Surrogate-model predictions for real and hypothetical materials:

Calculations on the scandium tin oxide Sc2SnO5 (P21/c) with ML-r²SCAN yield a static relative permittivity of 16.8.
Calculations on the silver magnesium fluoride Ag6MgF8 (R-3) with ML-r²SCAN yield a static relative permittivity of 11.4.